# Neural-network predictions for materials that may not exist (not calculations)

In3VF6 (Pnnm, orthorhombic), (110) surface plane, from the bulk band edges by ML-r2SCAN+U+rVV10 => ionization potential 5.00 eV
ZrNBr (R-3m), W on Zr's site by ML-HSE (remark: further charges may be stable) => ε(0/-) − E_v 2.56 eV
takedaite (tricalcium diborate), V_Ca^{0} center, Ca-rich conditions by ML-r²SCAN => defect formation enthalpy ΔH_f 9.96 eV
Be5ZnCuW5 (Immm) by ML-r²SCAN => ΔE_f 0.00 eV/atom